At the ML-HSE06 level, NbVO5(101) surface (Pnma) (from the bulk band edges) shows an ionization energy of 9.9 eV.
According to ML-HSE06, KAsP2S7(100) surface (P21/c) (from the bulk band edges) has an ionization energy of 6.3 eV.